According to ML-r2SCAN, a neutral Co vacancy in Ta3Co3S (space group Fd-3m) (Co-rich) has a defect formation energy without geometry optimisation of 1.68 eV.
At the ML-r2SCAN+rVV10 level, a neutral Y vacancy in Y3P4 (space group Fdd2) (Y-rich) shows a defect formation energy without geometry optimisation of 6.3 eV.
According to ML-r2SCAN, a neutral palladium monovacancy (VPd) in HfPdSi (space group P6̄2m) (Pd-rich) has a defect formation energy without geometry optimisation of 2.63 eV.
According to ML-r2SCAN, a neutral iron monovacancy (VFe) in YFe₄Ni₆P₁₅ (space group P4₂/n) (Fe-rich) has a defect formation energy without geometry optimisation of 2.96 eV.